potassium aluminum telluride (KAlTe2) (No. 1) / ML-r²SCAN+rVV10 / effective mass of electrons 0.65 m_e